Surrogate-model predictions

With estimated r2SCAN+rVV10, we obtain for the SnSe(010) [Cmcm]/Na₂HgO₂(001) [I4/mmm] interface a work of interfacial separation of 0.3 J/m².

With estimated r2SCAN+rVV10, we obtain for the ThP(100) [Fm-3m]/InN(11-20) [P6₃mc] interface (remark: this method failed a lab check: work of separation) a work of interfacial separation of 2.7 J/m².

Calculations on the Cu₂S(101) [P4₃2₁2]/Sb₂AsS₂(20-1) [C2/m] interface with estimated r2SCAN+rVV10 yield a work of interfacial separation of 0.7 J/m².

Calculations on Pt(111) on TaSi2(11−21) (C40 structure) with estimated r2SCAN+rVV10 (remark: this method has passed no lab check, and failed one on pairs that react) yield a work of separation (WoS) of 4.8 J/m².

Calculations on the CdCl₂(0001) [R-3m]/BiO₂(111) [C2/c] interface with estimated r2SCAN+rVV10 yield a work of interfacial separation of 0.3 J/m².

With estimated r2SCAN+rVV10, we obtain for I4/mmm HfH2(101) on P4/mmm CoPt(100) a work of interfacial separation of 3.8 J/m².

Calculations on the WO₃(−101) (monoclinic tungsten trioxide type)/Fe(110) interface with estimated r2SCAN+rVV10 (remark: this method failed a lab check: a work of adhesion's change between two substrates) yield a work of separation (WoS) of 1.3 J/m².

Calculations on P-3m1 Ta2C(0001) on I41/a CaWO4(101) with estimated r2SCAN+rVV10 (remark: this method failed a lab check: work of separation) yield a work of interfacial separation of 1.1 J/m².

With estimated r2SCAN+rVV10, we obtain for the Zr₅Si₃(10-10) [P6₃/mcm]/In(110) [I4/mmm] interface a work of interfacial separation of 2.7 J/m².

Calculations on the Ti₆Ge₅(010) [Ibam]/ZrO₂(100) [Pca2₁] interface with estimated r2SCAN+rVV10 (remark: this method failed a lab check: work of separation) yield a work of interfacial separation of 1.8 J/m².

Calculations on the IrO₂(100) (rutile type)/Os(0001) interface with estimated r2SCAN+rVV10 (remark: this method has passed no lab check, and failed one on pairs that react) yield a work of separation (WoS) of 3.2 J/m².

With estimated r2SCAN+rVV10, we obtain for the KMgH₃(100) [Pm-3m]/MgAl₂O₄(100) [Fd-3m] interface a work of interfacial separation of 2.1 J/m².

With estimated r2SCAN+rVV10, we obtain for the NbN(10-10) [P-6m2]/InGaO₃(11-20) [P6₃/mmc] interface (remark: this method failed a lab check: work of separation) a work of interfacial separation of 1.1 J/m².

With estimated r2SCAN+rVV10, we obtain for the TaN(10-10) [P-62m]/V₃B₂(100) [P4/mbm] interface a work of interfacial separation of 4.6 J/m².

Calculations on the AlF₃(0001) [R-3c]/RbHoSe₂(10-14) [R-3m] interface with estimated r2SCAN+rVV10 yield a work of interfacial separation of 0.6 J/m².

Calculations on the MoSi₂(001) [I4/mmm]/CrSi₂(10-10) [P6₂22] interface with estimated r2SCAN+rVV10 (remark: this method failed a lab check: work of separation) yield a work of interfacial separation of 3.3 J/m².

With estimated r2SCAN+rVV10, we obtain for the Ir₃Si₄(100) [Pnma]/Sr₃V₂O₈(01-12) [R-3m] interface (remark: this method failed a lab check: work of separation) a work of interfacial separation of 1.5 J/m².

With estimated r2SCAN+rVV10, we obtain for the SrTiO₃(100) [Pm-3m]/InSbS₃(001) [Pnma] interface a work of interfacial separation of 0.5 J/m².

Calculations on the Pd(111) [Fm-3m]/LuMg(110) [Pm-3m] interface with estimated r2SCAN+rVV10 yield a work of interfacial separation of 4.6 J/m².

With estimated r2SCAN+rVV10, we obtain for P42/mnm MgF2(110) on Fd-3m Ge(111) a work of interfacial separation of 0.5 J/m².

Calculations on the RbTmS₂(0001) [R-3m]/Zn₃Mo₂O₉(001) [P2₁/m] interface with estimated r2SCAN+rVV10 yield a work of interfacial separation of 0.5 J/m².

With estimated r2SCAN+rVV10, we obtain for the MoTe₂(001) [P2₁/m]/ScPtSb(110) [F-43m] interface (remark: this method failed a lab check: work of separation) a work of interfacial separation of 0.8 J/m².

Calculations on P63/m Nb3Se4(10-10) on Fd-3m MgCu2(100) with estimated r2SCAN+rVV10 yield a work of interfacial separation of 1.4 J/m².

Calculations on the Ti₂AlC(0001) [P6₃/mmc]/MgCN₂(11-20) [R-3m] interface with estimated r2SCAN+rVV10 (remark: this method failed a lab check: work of separation) yield a work of interfacial separation of 2.2 J/m².

With estimated r2SCAN+rVV10, we obtain for the GaAs(110) [F-43m]/Rb₂PbCl₆(110) [Fm-3m] interface a work of interfacial separation of 0.8 J/m².

With estimated r2SCAN+rVV10, we obtain for the YP(100) [Fm-3m]/Pd₃Te₂(010) [Cmcm] interface a work of interfacial separation of 1.7 J/m².

Calculations on the W₅Si₃(110) [I4/mcm]/Pb(110) [Fm-3m] interface with estimated r2SCAN+rVV10 yield a work of interfacial separation of 2.1 J/m².

Calculations on R3m InSe(0001) on F-43m BAs(111)B with estimated r2SCAN+rVV10 yield a work of interfacial separation of 0.3 J/m².

With estimated r2SCAN+rVV10, we obtain for the La₂O₂Se(0001) [P-3m1]/SrF₂(111) [Fm-3m] interface a work of interfacial separation of 1.3 J/m².

Calculations on the PtGe₂(110) [Pnnm]/SrHfO₃(001) [Pnma] interface with estimated r2SCAN+rVV10 (remark: this method failed a lab check: work of separation) yield a work of interfacial separation of 1.3 J/m².

Calculations on the TiAl₃(101) [I4/mmm]/BN(0001) [P6₃/mmc] interface with estimated r2SCAN+rVV10 (remark: this method failed a lab check: work of separation) yield a work of interfacial separation of 0.5 J/m².

Calculations on the In(001) [I4/mmm]/SrNiF₆(11-20) [R-3m] interface with estimated r2SCAN+rVV10 (remark: this method failed a lab check: work of separation) yield a work of interfacial separation of 2.5 J/m².